Compound & Space group & System & Method & Remark & (0/−1) thermodynamic transition level above the valence band edge [eV] \\
\hline
Ag$_2$S$_4$TiZn & I$\bar{4}$ & substitutional Cl on the S site & ML-DD-RSH-CAM & further charges may be stable & 2.4 \\